ML-r²SCAN predicts that TlGa5S8 in Cm has a me* of 0.8 mₑ.
ML-r²SCAN gives InAlSnO5 in P-1 a me* of 0.3 mₑ.